Estimated by a model fitted to DFT

According to estimated r2SCAN+rVV10, cubic Ag (100) covered by hexagonal Mg (0001) has a work of separation of 1.9 J/m².

At the estimated r2SCAN+rVV10 level, monoclinic Te2O5 (100) covered by hexagonal NbSe2 (0001) (remark: this method failed a lab check: work of separation) shows a work of separation of 0.4 J/m².

According to estimated r2SCAN+rVV10, R-3m Ti5Al2C3(0001) on I4/mmm MoSi2(001) has a work of separation of 4.4 J/m².

According to estimated r2SCAN+rVV10, Pnma HfSi(110) on I41/amd In2S3(001) (remark: this method failed a lab check: work of separation) has a work of separation of 1.3 J/m².

At the estimated r2SCAN+rVV10 level, cubic Co2FeAl (110) covered by cubic ScAl3 (111) shows a work of separation of 3.4 J/m².

At the estimated r2SCAN+rVV10 level, tetragonal MnPd (101) covered by cubic PrMg (100) shows a work of separation of 2.8 J/m².

At the estimated r2SCAN+rVV10 level, hexagonal Co (10-11) covered by hexagonal TaB2 (10-11) shows a work of separation of 3.9 J/m².

At the estimated r2SCAN+rVV10 level, cubic HfN (100) covered by tetragonal V5Si3 (100) shows a work of separation of 4.9 J/m².

At the estimated r2SCAN+rVV10 level, rhombohedral MoB2 (01-12) covered by tetragonal YSi2 (101) shows a work of separation of 2.8 J/m².

According to estimated r2SCAN+rVV10, cubic ZrN (100) covered by cubic Ir (110) has a work of separation of 3.7 J/m².

According to estimated r2SCAN+rVV10, TiSi (110) with a TiAl (101) overlayer (remark: this method has passed no lab check, and failed one on pairs that react) has a work of separation of 3 J/m².

According to estimated r2SCAN+rVV10, cubic SrSe (100) covered by SiO2 (001) (P4_12_12) has a work of separation of 1.1 J/m².

At the estimated r2SCAN+rVV10 level, tetragonal MoB (001) covered by hexagonal NiSb (10-11) shows a work of separation of 3 J/m².

At the estimated r2SCAN+rVV10 level, P63/mmc Hf2S(0001) on P63/mmc Tm(0001) shows a work of separation of 3.4 J/m².

According to estimated r2SCAN+rVV10, cubic NaH (100) covered by cubic Na (110) (remark: this method failed a lab check: work of separation) has a work of separation of 0.2 J/m².

According to estimated r2SCAN+rVV10, Im-3m W(111) on P63/mmc V2GaC(0001) has a work of separation of 4.7 J/m².